Cs₂KYH₆ (Fm3̄m, No. 225) by ML-DFT-r2SCAN => shear modulus G 11.4 GPa
amorphous As19Ge29Ga8S44 by ML-r2SCAN+D3 (remark: a learned potential made the glass) => per-atom formation energy -0.21 eV/atom
Al2CS (I-42d) by ML-DFT-r2SCAN => isotopically pure average lattice thermal conductivity at room temperature (r2SCAN, BTE) 62 W/(m·K)
cubic ZnGa₂O₄(100) covered by tetragonal TmOI(001) by ML-r2SCAN+rVV10 with HSE06 band edges (remark: 4f levels left out) => band offset VBM(TmOI) − VBM(ZnGa₂O₄) 2.17 eV
GaAs (F-43m), Ga and As on each other's sites, charge: 0 by ML-DFT-r2SCAN => ΔE for site exchange of a nearby atom pair 2.27 eV
Nb₃S(100) surface (Pm3̄n, No. 223) by ML-r2SCAN+rVV10 => surface formation energy 2.19 J/m²
TaOBr₂ (2L) by ML-r2SCAN+rVV10 (remark: this method failed a lab check) => separation energy per unit area 0.234 J/m²
GaAs₀.₀₆₂₅P₀.₇₅Sb₀.₁₈₇₅/AlAs interface (substrate: ZnSe₀.₇₅Te₀.₂₅(110)) by ML-HSE06+SOC (remark: this method failed a lab check) => band offset CBM(AlAs) − CBM(GaAs₀.₀₆₂₅P₀.₇₅Sb₀.₁₈₇₅) 0.12 eV
monolayer Bi2Se3 on MoSi2(110) by ML-r2SCAN+rVV10 => unrelaxed interfacial cleavage energy 1.21 J/m²
CdInGeBr₂OF₃ (P2₁/m, No. 11) by ML-r2SCAN+rVV10 => bulk modulus B_0 26.5 GPa
CaTi₃O₇(0001) surface (R3̄m, No. 166) by ML-DFT-r2SCAN => surface formation energy 0.62 J/m²
Cmcm Ta3N5(001) on Fm-3m RbF(100) by ML-r2SCAN+rVV10 (remark: this method failed a lab check) => work of separation per unit area 1.00 J/m²